Learned estimates of DFT results for materials that may not exist.

When glassy (Ta2O5)0.403(Ga2O3)0.147(SnO2)0.248(ZrO2)0.202 is calculated with ML-r2SCAN with HSE06's shift (remark: a learned potential made the glass; this method failed a lab check), the predicted optical band gap Eg from the Tauc plot is 4.6 eV.